Predictions of a model fitted to DFT for materials that may not exist (not first-principles results):

When the (001) surface of MgGeP2 in I-42d (from the bulk band edges) is calculated with ML-HSE, the ionization potential is 5.88 eV.
We ran ML-r²SCAN on a (210) slab of pyrochlore Tb2Ru2O7 and found that its surface energy is 1.67 J/m².
We ran ML-r²SCAN on Mg2B2O5 in P-1 and found that its formation energy is -2.83 eV per atom.
When Ca5Co3Si4O16 in P-1 is calculated with ML-r²SCAN+U, the shear modulus is 51 GPa.
When Y in Cu at 750 K is calculated with ML-r²SCAN, the free energy of segregation to grain boundaries is -1.42 eV.
When a-(Al2O3)0.613(ZrO2)0.274(TiO2)0.113 is calculated with ML-r²SCAN (remark: a learned potential made the glass), the static dielectric constant is 12.0.
We ran ML-r²SCAN, quasi-harmonic to first order on NaHoZrO4 in Pnma and found that its mean linear thermal expansion at 300 K by r2SCAN is 10.1 10⁻⁶/K.
When the neutral point defect V_{Si} in Tl12Si5O16 in I23 (Si-rich) is calculated with ML-r²SCAN, the formation energy is 10.48 eV.
We ran ML-HSE on CsNaMg2Sb2 in P4mm and found that its estimated band gap is 1.48 eV.
We ran ML-r²SCAN+rVV10 on the (0001) surface of Mg3Pd4Sb in R-3m and found that its work function is 4.80 eV.
When the rock salt-structured TaC(001)–Nb(110) interface is calculated with ML-r²SCAN+rVV10 (remark: this method failed a lab check), the work of separation is 3.67 J/m².
We ran ML-r²SCAN on Li4BeF6 in Cc and found that its mean electron effective mass is 0.73 electron masses.
When MgAl2In2Ag5Au6 in P4/mbm is calculated with ML-r²SCAN, the estimated band gap is 0.00 eV.
When a dilute Ga impurity in fcc Pd is calculated with ML-r²SCAN, the heat of solution from its element is -2.02 eV.
We ran ML-r²SCAN+rVV10 on GeSe(100) (Pnma) on top of HfS2(0001) (P-3m1) (remark: this method failed a lab check) and found that its work of separation is 0.31 J/m².
When BaSr4Al9 in R-3m is calculated with ML-r²SCAN, the formation energy is -0.30 eV per atom.